Nominal ML-estimated thermal conductivity of Nb0.94Ti0.06Se2: 3.16 W/(m K)

Nominal ML-estimated thermal conductivity of Ga1.9Cu0.12S2.88: 2.67 W/(m K)

Nominal ML-estimated thermal conductivity of Fe3Se4S: 2.51 W/(m K)

Nominal ML-estimated thermal conductivity of Ge2Te3O: 2.98 W/(m K)